Estimates from a network trained on simulations for known or invented materials (not first-principles results)

monolayer GaS on TiN(100) was studied in ML-r²SCAN+rVV10, where its unrelaxed work of separation W_sep equals 0.70 J m⁻².
Within ML-r²SCAN+rVV10, a Td-MoTe₂ contact to 1L Sb₂Te₃ is found to have an unrelaxed work of separation W_sep of 0.27 J m⁻².
a NbN(100) contact to 1L WS₂ was studied in ML-r²SCAN+rVV10, where its unrelaxed work of separation W_sep equals 1.01 J m⁻².
monolayer WSi2N4 on Pb(111) was studied in ML-r²SCAN+rVV10, where its unrelaxed work of separation W_sep equals 0.31 J m⁻².